Surrogate-model predictions

surrogate r2SCAN+rVV10 predicts that Cu2ZnGeS4(001) [I-42m] on top of LaN(100) [Fm-3m] has a work of separation of 1.42 J/m². surrogate r2SCAN+rVV10 predicts that BaCu2O2(001) [I41/amd] on top of NdOBr(001) [P4/nmm] has a work of separation of 0.48 J/m². surrogate r2SCAN+rVV10 predicts that Cmcm ScGe(010) on F-43m ScAuSn(110) (remark: this method failed a lab check: work of separation) has a work of separation of 1.89 J/m². surrogate r2SCAN+rVV10 predicts that CaO2(001) [I4/mmm] on top of Ba2ZnSb2(010) [Ibam] has a work of separation of 1.47 J/m². surrogate r2SCAN+rVV10 gives Pd(111) bonded to ZnF2(110) (remark: this method failed a lab check: a work of adhesion's change between two substrates) a work of separation of 0.77 J/m². surrogate r2SCAN+rVV10 predicts that Ni3N(11-21) [P6322] on top of ZrS3(001) [P21/m] (remark: this method failed a lab check: work of separation) has a work of separation of 1.31 J/m². surrogate r2SCAN+rVV10 predicts that NaF(100) [Fm-3m] on top of Ba4As2O(001) [I4/mmm] has a work of separation of 0.38 J/m². surrogate r2SCAN+rVV10 predicts that Pm-3n V3Sb(111) on P-3m1 MgCl2(0001) (remark: this method failed a lab check: work of separation) has a work of separation of 0.45 J/m². surrogate r2SCAN+rVV10 predicts that F-43m CuI(110) on Pbca PdSe2(001) has a work of separation of 0.22 J/m². surrogate r2SCAN+rVV10 predicts that P6/mmm SrPd5(0001) on R-3m Y2C(0001) has a work of separation of 3.86 J/m². surrogate r2SCAN+rVV10 predicts that Fm-3m TaN(100) on I-42d CuBSe2(110) (remark: this method failed a lab check: work of separation) has a work of separation of 1.11 J/m². surrogate r2SCAN+rVV10 gives GaF3(10-14) [R-3c] on top of GaSb(110) [F-43m] a work of separation of 0.67 J/m². surrogate r2SCAN+rVV10 predicts that HoTl(110) [Pm-3m] on top of Ti3InN(110) [Pm-3m] has a work of separation of 3.04 J/m². surrogate r2SCAN+rVV10 gives Mg3Sb2(0001) [P-3m1] on top of NaF(100) [Fm-3m] a work of separation of 0.58 J/m². surrogate r2SCAN+rVV10 predicts that HfN(100) [Fm-3m] on top of Bi2O2Te(103) [I4/mmm] (remark: this method failed a lab check: work of separation) has a work of separation of 1.98 J/m². surrogate r2SCAN+rVV10 predicts that Sm2O2Se(01-11) [P-3m1] on top of Rb2HgO2(101) [I4/mmm] has a work of separation of 0.43 J/m².